{"formula": "ZnZr₁₃C₄N₉", "sg": "No. 217", "xc": "ML-r2SCAN+rVV10", "bulk modulus [GPa]": 244}
{"formula": "TmAl₂Re₂Si₂W", "sg": "No. 44", "xc": "ML-r2SCAN", "bulk modulus [GPa]": 188}